## lanthanum praseodymium copper silicide LaPrCuSi (#38)
ML-r2SCAN results
cohesive energy (E_coh): 4.61 eV per atom